Neither calculated nor measured, every value below is a machine-learned model's estimate of what the named method would find. Some random noise has been added.

The table lists the estimated HSE06 binding energy (cost of moving the two defects far apart, all species neutral) for monolayer MoSe2 containing the As_Se substitutional defect and H on the Se sublattice as nearest neighbours as 0.9 eV.
In the estimated r2SCAN description of an interface between ZrAg and Si(001) containing the Al-on-Si substitution (remark: an idealized interface), the best-site segregation energy (interface minus semiconductor interior) is about -1.72 eV.
Using estimated r2SCAN, we find that the interfacial work of separation for Nb-ended aluminium diboride-type NbB2(0001) coated with Li(110), with 0.90 ML of Al at the boundary (remark: not checked against measurements) is about 2.03 J/m².
For the Se monovacancy directly beside a single Ti atom replacing W in monolayer WSe2, we find the estimated HSE06 binding energy (drop in energy from two distant neutral defects to one neutral pair) to be 0.6 eV.
This section concerns a pair of adjacent defects in ZrSiO4 (I41/amd) comprising H occupying one O site and the Zr monovacancy, whose neutral-pair binding energy in estimated HSE06 is 2.32 eV.
The short answer is that the estimated r2SCAN segregation energy (best interface site versus semiconductor bulk, negative values favour pile-up) for an extra Cl atom between lattice sites at the boundary between Si(001) and a film of Pb (remark: an idealized interface) is -5.1 eV.
For a system consisting of Mg(0001) on TiN(001) (rock salt structure) with a sheet density of 4.1e14 F atoms per cm² between them (remark: this method has passed no lab check, and failed one on pairs that react), the estimated r2SCAN+rVV10 work of adhesion (energy per area to part the interface into relaxed surfaces, leaving the impurity where the energy is lower) is 1.1 J/m².
